Crystal, Space group, Method, Result
Cs2Mg2ReH13, P-62m, ML-HSE06, high-frequency dielectric constant 2.96
LiMg2NiO4, Cmce, ML-HSE06, high-frequency dielectric constant 4.32
MnGeO4, Cmmm, "ML-PBEsol+U, on the structure from r2SCAN+U", high-frequency dielectric constant 7.56
Ge3TeSe2, P3m1, ML-r2SCAN, ion-clamped dielectric constant (r²SCAN) 29.3
Gd2TiF6, P-3m1, ML-HSE06, high-frequency dielectric constant 3.33
Ba2La2Cu2Hf2O11, P4/mmm, ML-r2SCAN and HSE06, high-frequency dielectric constant 4.51
LiMgSb, Pnma, ML-r2SCAN and r2SCAN+rVV10, high-frequency dielectric constant 9.4
BBiAl2O6, Cmc21, ML-r2SCAN, ion-clamped dielectric constant (r²SCAN) 3.95
LiSnTaO5, Cmc21, ML-r2SCAN, high-frequency dielectric constant 3.83
Ca26MgF54, Fm-3m, ML-r2SCANh, high-frequency dielectric constant 2.09
SrCaSnH2Se3, P1, ML-r2SCAN, high-frequency dielectric constant 6.26
KNdGeS4, P21, ML-r2SCAN, ion-clamped dielectric constant (r²SCAN) 4.56
YNb2O5N, P21/c, ML-r2SCAN, high-frequency dielectric constant 6.01
Sr3MgAs6O18I2, P3, ML-r2SCAN, high-frequency dielectric constant 3.31
LiTlZn4Te4S, P-1, ML-r2SCAN and r2SCAN+rVV10, high-frequency dielectric constant 7.60
Hg3AsS4Br, P63mc, ML-r2SCAN, high-frequency dielectric constant 6.73
AsN3, Cm, ML-r2SCAN and r2SCAN+rVV10, high-frequency dielectric constant 3.96
ZnInGeAs3, I-42d, ML-HSE06, high-frequency dielectric constant 12.4
GeTe2Se6, R3, ML-HSE06, high-frequency dielectric constant 12.8
PaVO5, R3m, ML-r2SCAN, high-frequency dielectric constant 4.38
PrRhO3, R-3c, ML-r2SCAN, ion-clamped dielectric constant (r²SCAN) 9.2
Ba2Te3Cl2O4, P6322, ML-r2SCAN and r2SCAN+rVV10, high-frequency dielectric constant 4.55
Co4AgRu3F22, P2/c, ML-PBEsol+U, high-frequency dielectric constant 3.38
Ac2GaSbO7, Imma, ML-HSE06, high-frequency dielectric constant 3.98
LiNiCoF6, P42nm, ML-HSE06, high-frequency dielectric constant 2.64
Cu3HgF8, Pmm2, ML-r2SCAN, high-frequency dielectric constant 3.00
ReTc3Hg8O18, I-4m2, ML-r2SCANh, high-frequency dielectric constant 5.09
Ba2Tl2Bi4Mo2Pb2O19, R3, ML-r2SCAN, ion-clamped dielectric constant (r²SCAN) 5.58
Al4AsP3, Amm2, ML-HSE06, high-frequency dielectric constant 7.44
GdBiMo2I2O8, P-1, ML-HSE06, high-frequency dielectric constant 4.43
LiScS2, R-3m, ML-r2SCAN, ion-clamped dielectric constant (r²SCAN) 6.08
Ca5UN5, C2/m, ML-HSE06, high-frequency dielectric constant 6.24